Estimates from a network trained on simulations for known or invented materials (not calculations).

ML-RPBE predicts that the (201) surface of Pb6S5 (C2/m) has an energy of oxygen adsorption with the revised Perdew–Burke–Ernzerhof (RPBE) functional of 0.81 eV.